Estimates, from a fitted model

> what's the room-temperature ML-estimated Vickers hardness H_V of SrCeAgSe3?
1.84 GPa